Machine-learning estimates, not calculations

CuAu-I ordered InGaAs2 [P-4m2], Hf on Ga's site next to S on As's site, an ordered alloy / surrogate DFT-HSE06 / binding energy (positive if they attract) (Hf_Ga(+1) + S_As(+1) → Hf_Ga–S_As(+2)) -0.3 eV
polar orthorhombic HfO₂ [#29], interstitial Ru diffusion, q=+4 / ML-estimated DFT-r2SCAN / migration barrier 3.08 eV
tungstenite (S₂W) [#194], Cr–Nb complex (Crᵢ–Nb_W) / ML-predicted DFT-HSE06 / binding energy (positive if they attract) (Fermi level at mid-gap) 1.01 eV
sapphire (Al₂O₃), H–As complex (Hᵢ–As_O) / ML-predicted DFT-HSE06 (remark: shallow levels aren't counted) / transition level above valence band (+4/+2) 1.21 eV
HfSiO4 [I41/amd], C on O's site next to interstitial Fe / ML-predicted DFT-HSE06 / binding energy (positive if they attract) (C_O(-1) + Fe_i(+1) → C_O–Fe_i(0)) 2.77 eV
zinc blende SZn [#216], Zn-vacancy-assisted migration of Zn-site Ta, q=+1 / ML-DFT-HSE06 / migration barrier 1.78 eV
hexagonal GeO₂, Mn–H complex (Mnᵢ–Hᵢ) / ML-estimated DFT-HSE06 (remark: shallow levels aren't counted) / transition level above valence band (+1/0) 3.89 eV
wurtzite AlN [P63mc], Br on N's site next to In on Al's site / ML-estimated DFT-HSE06 / binding energy (positive if they attract) (Br_N(+2) + In_Al(0) → Br_N–In_Al(+2)) -0.01 eV
diamond-cubic C [#227], interstitial Ni diffusion, q=+1 / estimated DFT-HSE06 / migration barrier 0.97 eV
cubic In₂O₃, Li–vacancy complex (Liᵢ–V_In) / ML-DFT-HSE06 / binding energy (positive if they attract) (v_In(+1) + Li_i(+1) → v_In–Li_i(+2)) 0.56 eV
wurtzite ZnO [P63mc], Cu on Zn's site next to Sc on Zn's site / ML-predicted DFT-HSE06 / binding energy (positive if they attract) (Cu_Zn(0) + Sc_Zn(+1) + e⁻ → Cu_Zn–Sc_Zn(0)) 0.4 eV
monoclinic O₂Zr, C–Mg complex (Cᵢ–Mg_Zr) / ML-DFT-HSE06 / binding energy (positive if they attract) (Fermi level at the conduction band's bottom) -0.52 eV